Crystal  Space group  Functional  Vacuum work function [eV]
CoNiS₂(1 0 0) surface  #63  ML-r2SCAN meta-GGA  5.49